Estimated by a model fitted to DFT

InGaZnO4 [P2/m], Be on the In sublattice as a nearest neighbour of interstitial Fe, an ordered alloy | ML-HSE06 (remark: shallow levels aren't counted) | transition level above valence band (+1/0): 2.39 eV
Hf0.5Zr0.5O2 in hafnia's polar orthorhombic form, with Hf and Zr in alternate (001) planes, Ge_Hf-Ta_Hf pair | ML-predicted HSE06 (remark: shallow levels aren't counted) | transition level for +1/-1 relative to the VBM: 4.11 eV
bulk 2H-WS2, Ni on W's site next to Se on S's site | surrogate HSE06 (remark: shallow levels aren't counted) | thermodynamic -1/-2 level above the valence band: 1.13 eV
monoclinic HfO2 [P21/c], Fe on Hf's site next to interstitial O | ML-HSE06 (remark: shallow levels aren't counted) | 0/-1 level relative to the VBM: 1.45 eV
ZB InP, B_In-Be_In pair | ML-HSE06 (remark: shallow levels aren't counted) | transition level for +1/-1 relative to the VBM: 0.07 eV
alpha-quartz SiO2, complex of one S atom in place of a host O atom and the C interstitial at nearest-neighbour separation | ML-estimated HSE06 (remark: shallow levels aren't counted) | transition level above valence band (+2/+1): 2.37 eV
periclase (MgO), tin atom occupying a magnesium site next to a Mn_i interstitial | estimated HSE06 (remark: shallow levels aren't counted) | location of ε(-1/-2) above the valence band edge: 6.46 eV
c-Si, Mn on Si's site next to interstitial Cl | ML-estimated HSE06 (remark: shallow levels aren't counted) | ε(+2/+1) above the valence band maximum: 0.11 eV
monoclinic ZrO2 [P21/c], Na on Zr's site next to interstitial Mn | estimated HSE06 (remark: shallow levels aren't counted) | ε(-2/-3) above the valence band maximum: 4.3 eV
beta-Si3N4 [P63/m], nearest-neighbor pair of a C_i interstitial and substitutional Ti on the Si sublattice | ML-predicted HSE06 (remark: shallow levels aren't counted) | E(+2/+1) − E_VBM: 0.93 eV
wurtzite AlN [P63mc], La_Al-Zr_Al complex | surrogate HSE06 (remark: shallow levels aren't counted) | ε(0/-1) above the valence band maximum: 5.02 eV
rutile GeO2, Al_Ge-P_O complex | surrogate HSE06 (remark: shallow levels aren't counted) | E(-1/-2) − E_VBM: 2.76 eV